# Surrogate-model predictions for known or invented materials

## tetragonal Ag$_{2}$HgSnS$_{4}$ (I$\bar{4}$2m), V$_{\mathrm{S}}$ (q = 0) center, S-rich limit
ML-r²SCAN+rVV10 results
E$_{form}$: 1.42 eV

## rhombohedral K$_{6}$PuO$_{6}$ (R$\bar{3}$), V$_{\mathrm{O}}$ (q = 0) center, O-rich limit
ML-r2SCAN results
E$_{form}$: 3.86 eV